Estimates from a network trained on simulations for known or invented materials

When the LaInO$_{3}$(100)/Rb$_{3}$AuO(110) interface, fit 2 is calculated with ML-r²SCAN+rVV10 with HSE06 band edges, the valence offset (film less substrate) is -2.35 eV.

We ran ML-r²SCAN+rVV10 with HSE06 band edges on the Tb$_{2}$O$_{2}$Te(101)/CaZnF$_{4}$(001) interface (remark: 4f levels left out) and found that its valence offset (film less substrate) is 5.94 eV.

When the Al$_{2}$Ge$_{2}$O$_{7}$(11$\bar{1}$)/HfS$_{2}$(0001) interface is calculated with ML-r²SCAN+rVV10 with HSE06 band edges, the valence offset (film less substrate) is -2.17 eV.

When the Co$_{3}$O$_{4}$(110)/ZnTe(111)B interface is calculated with ML-r²SCAN+rVV10 with HSE06 band edges, the valence offset (film less substrate) is -1.48 eV.

We ran ML-r²SCAN+rVV10 with HSE06 band edges on the SrMoO$_{4}$(112)/cubic CdS(110) interface and found that its valence offset (film less substrate) is -2.10 eV.

We ran ML-r²SCAN+rVV10 with HSE06 band edges on the Ba$_{3}$In$_{2}$O$_{6}$(001)/RbCaF$_{3}$(100) interface and found that its valence offset (film less substrate) is 3.71 eV.

We ran ML-r²SCAN+rVV10 with HSE06 band edges on the AlF$_{3}$(10$\bar{1}$4)/MgSe(100) interface and found that its valence offset (film less substrate) is -6.40 eV.

We ran ML-r²SCAN+rVV10 with HSE06 band edges on the AgInTe$_{2}$(110)/cubic CdS(110) interface and found that its valence offset (film less substrate) is 1.31 eV.

We ran ML-r²SCAN+rVV10 with HSE06 band edges on the hexagonal MoS$_{2}$(0001)/AlInAs$_{2}$(100) [zincblende (110)] interface, fit 2 and found that its valence offset (film less substrate) is -0.33 eV.

We ran ML-r²SCAN+rVV10 with HSE06 band edges on the Ar(111)/CuScO$_{2}$(10$\bar{1}$0) interface and found that its valence offset (film less substrate) is -5.50 eV.

We ran ML-r²SCAN+rVV10 with HSE06 band edges on the BaTe$_{2}$(112)/rhombohedral Ga(11$\bar{2}$0) interface and found that its valence offset (film less substrate) is -0.09 eV.

We ran ML-r²SCAN+rVV10 with HSE06 band edges on I41/a CaWO4(001) on C2/m GaTe(20-1) and found that its valence offset (film less substrate) is -3.49 eV.